| Compound | Symmetry | Case | Theory | Remark | Result |
|---|---|---|---|---|---|
| ZrMn6Ge6 | #191 | - | ML-r²SCAN, quasi-harmonic to first order | - | α_V/3 at 300 K (r2SCAN) 12 ppm/K |
| Cs4H2Te | #65 | - | ML-r²SCAN+rVV10 | - | estimated E_gap 2.3 eV |
| Al2Os2O7 | Pnma | - | ML-DFT (r2SCAN) | - | average lattice thermal conductivity κ_L at 300 K without isotope scattering (Boltzmann transport equation, r2SCAN) 12 W m-1 K-1 |
| Rb4Pa3UO12 | #229 | - | ML-DFT (r2SCAN) | - | static relative permittivity 20 |
| La4PdAg | #124 | (1 0 0) surface | ML-DFT (r2SCAN) | - | electron work function 2.8 eV |
| La(001) deposited on HfC(110) (rock salt structure) | - | - | ML-r²SCAN+rVV10 | this method failed a lab check | reversible work per unit area to separate the interface into two free surfaces 3.7 J/m^2 |
| Cs3K9Y12Hf4S32 | #166 | - | ML-hybrid DFT (HSE06) | - | estimated E_gap 2.7 eV |
| amorphous Sn16.8B12.2Ge4.3In2.5O64.2 | - | - | ML-r²SCAN+rVV10 | a learned potential made the glass | energy of formation -1.9 eV atom⁻¹ |
| P-31m Ta2N(0001) on I-42m Ag2BaGeS4(100) | - | - | ML-r²SCAN+rVV10 with HSE06 band edges | this method failed a lab check | Schottky barrier Φ_n 1.2 eV |
| In15Cu3SnAu2 | I-42m | - | ML-DFT (r2SCAN) | - | E_f -0.1 eV atom⁻¹ |
| Ag4ZrS4 | #121 | point defect Ag_S | ML-hybrid DFT (HSE06) | further charges may be stable | trap level E_t − E_v (-/0) 1.9 eV |
| Au(111)/CaNb2O4(010) | - | - | ML-r²SCAN+rVV10 with HSE06 band edges | this method failed a lab check | Schottky barrier Φ_n 2.0 eV |
| ZrSe3 monolayer/Ir(100) interface | - | - | ML-r²SCAN+rVV10 with HSE06 band edges | this method failed a lab check | Schottky barrier Φ_n 0.2 eV |
| SrInGaP2 | Pnma | - | ML-DFT (r2SCAN) | - | hole eff. mass 0.4 m_0 |
| bilayer HfS2 | - | - | ML-r²SCAN+rVV10 | this method failed a lab check | energy per unit area required to separate the layers 0.27 J/m^2 |
| amorphous gallium-antimony-tellurium (45 at.% Ga, 10 at.% Sb and 45 at.% Te) | - | - | an ML model of a learned potential | - | density (d) 5.2 g/cm3 |
| C13H9NO4 | #2 | - | ML-r²SCAN+rVV10 | - | estimated E_gap 2.1 eV |
| Hf2Pd2Al | P4/mbm | - | ML-DFT (PBEsol) | - | E_f -0.7 eV atom⁻¹ |
| amorphous Nb19.5Si4.9W4.3O71.3 | - | - | ML-r²SCAN+rVV10 | a learned potential made the glass | Young modulus 52 GPa |
| PdTi4S8 | #216 | neutral point defect V_S, sulfur-rich environment | ML-DFT (r2SCAN) | - | formation enthalpy 2.0 eV |
| CaY4MgTe2S2 | I4/mmm | - | ML-DFT (r2SCAN) | - | bare plasma frequency ω_pl 3.0 eV |
| VOClF2 | #62 | (1 0 1) surface | ML-r²SCAN+rVV10 | - | ionization potential (IP) 8.8 eV |
| Pt2GaSe5F | P-3m1 | (0001) surface, from the bulk band edges | ML-hybrid DFT (HSE06) | - | ionization potential (IP) 7.0 eV |
| N5Ir3 | Pmm2 | neutral Ir vacancy, Ir-rich | ML-DFT (r2SCAN) | - | formation enthalpy 1.8 eV |